Estimated by a model fitted to DFT

When a substitutional Mn impurity at the Hf site neighboring an O interstitial in monoclinic HfO<sub>2</sub> (space group P2<sub>1</sub>/c) is calculated with ML-estimated hybrid DFT (HSE06), the binding energy for Mn<sub>Hf</sub>′′′ + O<sub>i</sub>′′ ⇌ (Mn<sub>Hf</sub>-O<sub>i</sub>)′′′′′ (> 0 is attractive) is -0.79 eV.
When a substitutional Be impurity at the Si site neighboring a substitutional vanadium impurity at the Si site in 4H-CSi (space group P6<sub>3</sub>mc) is calculated with ML-hybrid DFT (HSE06) (remark: shallow levels aren't counted), the (-2/-3) defect level above the top of the valence band is 3.12 eV.
When a substitutional Sn impurity at the Al site neighboring an Al interstitial in theta-Al<sub>2</sub>O<sub>3</sub> (space group C2/m) is calculated with surrogate hybrid DFT (HSE06) (remark: shallow levels aren't counted), the (+4/+2) defect level above the top of the valence band is 2.87 eV.